Learned estimates of DFT results for real and hypothetical materials

Formula	Symmetry	Theory	Minimum plasma frequency [eV]
tetragonal Sr4Ir3O10	I4/mmm	ML-r²SCAN	0.16
Y2RuIrGa	Imm2	ML-r²SCAN	2.97
monoclinic Mn4Co2Si2Pt	Pm	ML-r²SCAN	2.15
hexagonal SrAl4In6	P-6m2	ML-r²SCAN	5.01